Rough figures, taken from calculations and perturbed at random.

Note that the approximate HSE06 [1 0 1] migration barrier for migration of the tungsten interstitial in monoclinic zirconium(IV) oxide (q = +2) is about 3.0 eV.
Note that the approximate HSE06 energy barrier for three-dimensional migration for migration of the hafnium interstitial in diamond-cubic carbon (q = 0) is about 3.4 eV.
The energy barrier for three-dimensional migration for migration of the lithium interstitial in diamond-cubic elemental silicon (q = +1), according to approximate r2SCAN, is 0.7 eV.
For the [0 1 0] migration barrier of Sb migration by the interstitial mechanism in YF3 (Pnma, orthorhombic, charge +3), approximate r2SCAN yields 1.6 eV.
The energy barrier for three-dimensional migration for vacancy-assisted diffusion of substitutional sodium on zinc sites in zincblende zinc monosulfide (q = -3) (remark: The guest and the vacancy have formal charges of one sign, so they may repel, and be kept together only by the definition; In r2SCAN a form with the empty site further from the guest, or the host further rearranged, lies up to 0.3 eV below the lowest compact form; The r2SCAN search in 216 sites also met a path whose top is at only about 0.9 eV), according to approximate HSE06, is 0.9 eV.
The approximate HSE06 data give the [0 0 1] migration barrier for migration of the boron interstitial in α-quartz silicon(IV) oxide (q = +3) as about 0.99 eV.
Approximate HSE06 energy barrier for three-dimensional migration for migration of the cobalt interstitial in 3C-carborundum (q = 0, unpaired electrons: 1): 2.58 eV.
According to approximate r2SCAN, the migration energy barrier Em parallel to the (0 0 1) plane for Au migration by the interstitial mechanism in InGaAs2 (P-4m2, ordered zinc-blende, charge +1) equals about 0.12 eV.
What does approximate HSE06 give for the energy barrier for three-dimensional migration of migration of the nitrogen interstitial in zincblende boron monoarsenide (q = -1)? 1.57 eV.
The entry for migration of the boron interstitial in zincblende aluminium arsenide (q = +1) records the approximate HSE06 energy barrier for three-dimensional migration as about 0.47 eV.
At the approximate r2SCAN level, the energy barrier for three-dimensional migration for vacancy-assisted diffusion of substitutional platinum on rhodium sites in fcc elemental rhodium is 2.11 eV.
In the approximate HSE06 description of vacancy-assisted diffusion of substitutional beryllium on zinc sites in zincblende zinc monosulfide (q = -2), the energy barrier for three-dimensional migration is 1.65 eV.
According to approximate r2SCAN, the migration energy barrier Em parallel to the (0 0 1) plane for migration of the boron interstitial in tetragonal tin(II) oxide (q = +1) (remark: r2SCAN's barrier changed by +0.57 eV from the smaller supercell to the larger, so it may not be converged in the cell's size) equals about 1.49 eV.
In approximate r2SCAN, the [1 -1 0] migration barrier associated with migration of the antimony interstitial in rutile tin(IV) oxide (q = +3) is 1.52 eV.
For reference, the approximate HSE06 energy barrier for three-dimensional migration for Mo migration by the interstitial mechanism in Ge (Fd-3m, diamond-cubic, charge 0) (remark: At the highest saddle the closed shell isn't the lowest electronic state; If the spin changes on the way, to 2 unpaired electrons, the barrier in r2SCAN in the smaller cell could be as low as 0.80 eV; If the spin changes on the way, to 4 unpaired electrons, the barrier in r2SCAN could be as low as 0.80 eV; If the spin changes on the way, to 4 unpaired electrons, the barrier in HSE06 could be as low as 0.87 eV) is 1.63 eV.
With exchange and correlation described by approximate r2SCAN, the energy barrier for three-dimensional migration for vacancy-assisted diffusion of substitutional carbon on oxygen sites in wurtzite zinc monoxide (q = 0) is about 2.1 eV.
The approximate r2SCAN value of the energy barrier for three-dimensional migration for migration of the sulfur interstitial in zincblende indium monophosphide (q = 0) is 0.51 eV.
For a system consisting of migration of the hydrogen interstitial in ordered crystalline indium gallium zinc oxide (q = +1), the approximate HSE06 [0 1 0] migration barrier is 0.58 eV.
